Neural-network predictions (not calculations)

| Crystal | Space group | System | Functional | Median group velocity of heat-carrying phonons [km s⁻¹] |
|---|---|---|---|---|
| Sr3Te2S | P-3m1 | at 300 K | ML-r2SCAN+rVV10 | 1.9 |
| rhombohedral Sr3InCrO6 | R-3c, No. 167 | at 300 K | ML-r2SCAN+U | 3.2 |
| rhombohedral VTlF6 | R-3, No. 148 | at 300 K | ML-DFT (r2SCAN) | 1.5 |
| MgMnLa4Te8 | R3m | at 300 K | ML-DFT (r2SCAN) | 1.5 |
| monoclinic MnGdTeO6 | C2/c, No. 15 | at 300 K | ML-r2SCAN+U | 2.8 |
| trigonal Na14Cd2O9 | P-3, No. 147 | at 300 K | ML-DFT (r2SCAN) | 2.9 |
| SrCdSc2F10 | I4/mmm | at 300 K | ML-DFT (r2SCAN) | 2.6 |
| monoclinic Ac4Te3Se3 | Cm, No. 8 | at 300 K | ML-r2SCAN+rVV10 | 1.6 |
| CaCd2S3 | P-3m1 | at 300 K | ML-DFT (r2SCAN) | 2.3 |
| orthorhombic Ho3Te3IBr2 | Pna2_1, No. 33 | at 300 K | ML-DFT (r2SCAN) | 1.3 |
| La(SeO4)(OH) | C2 | at 300 K | ML-DFT (r2SCAN) | 2.4 |
| tetragonal CsDyCdTe3 | I-42d, No. 122 | at 300 K | ML-r2SCAN+rVV10 | 1.3 |
| triclinic Rb4MgSnAs4 | P-1, No. 2 | at 300 K | ML-r2SCAN+rVV10 | 1.5 |
| orthorhombic KCuHfSe3 | Cmcm, No. 63 | at 300 K | ML-DFT (r2SCAN) | 1.9 |
| rhombohedral Ba3Ca6Mn2Co3O18 | R-3c, No. 167 | at 300 K | ML-r2SCAN+U | 3.1 |
| trigonal LiMnCrF6 | P-31c, No. 163 | at 300 K | ML-r2SCAN+U | 2.8 |
| monoclinic KGaGe2O6 | C2/c, No. 15 | at 300 K | ML-DFT (r2SCAN) | 3.1 |
| monoclinic Th6Ni3Ag4S17 | Cm, No. 8 | at 300 K | ML-DFT (r2SCAN) | 1.8 |
| orthorhombic La2ScNbO7 | Imma, No. 74 | at 300 K | ML-DFT (r2SCAN) | 2.9 |
| Mg2V3O8 | C2/m | at 300 K | ML-r2SCAN+U | 4.2 |
| monoclinic BiSb3S6 | Cm, No. 8 | at 300 K | ML-r2SCAN+rVV10 | 1.7 |
| triclinic YMgSc3O2F10 | P-1, No. 2 | at 300 K | ML-r2SCAN+rVV10 | 3.2 |
| orthorhombic La3Y2Al5Se15 | Pna2_1, No. 33 | at 300 K | ML-DFT (r2SCAN) | 1.9 |
| SrInAs | P21212 | at 300 K | ML-r2SCAN+rVV10 | 1.8 |
| triclinic BaAg2SnSeS3 | P1, No. 1 | at 300 K | ML-r2SCAN+rVV10 | 1.6 |
| rhombohedral Fr3Er2Br9 | R-3c, No. 167 | at 300 K | ML-r2SCAN+rVV10 | 1.12 |
| orthorhombic Rb2NaAsO4 | Cmc2_1, No. 36 | at 300 K | ML-DFT (r2SCAN) | 1.9 |
| CoZnGaSe3 | Pmm2 | at 300 K | ML-DFT (r2SCAN) | 2.2 |
| monoclinic RbLiY2Si2S8 | P2_1, No. 4 | at 300 K | ML-DFT (r2SCAN) | 2.1 |
| monoclinic ZnGeSi2O6 | C2/c, No. 15 | at 300 K | ML-r2SCAN+U | 2.6 |
| rhombohedral Cs2CoU3O11 | R-3c, No. 167 | at 300 K | ML-r2SCAN+U | 2.1 |
| monoclinic C11H11N3O3 | P2_1, No. 4 | at 300 K | ML-r2SCAN+rVV10 | 2.2 |